Surrogate-model predictions

According to ML-estimated r²SCAN+rVV10, the LaZn(111)/ZrN(100) interface has an ideal work of separation of 1.87 J m-2.
According to ML-estimated r²SCAN+rVV10, the Hf(10-10)/Sb₂TeSe₂(0001) interface (remark: this method failed a lab check: work of separation) has an ideal work of separation of 2.41 J m-2.
According to ML-estimated r²SCAN+rVV10, the Zr₂Ni(110)/YAg(111) interface has an ideal work of separation of 3.31 J m-2.
At the ML-estimated r²SCAN+rVV10 level, the Ni₂In₃(0001)/ErMg(111) interface shows an ideal work of separation of 2.78 J m-2.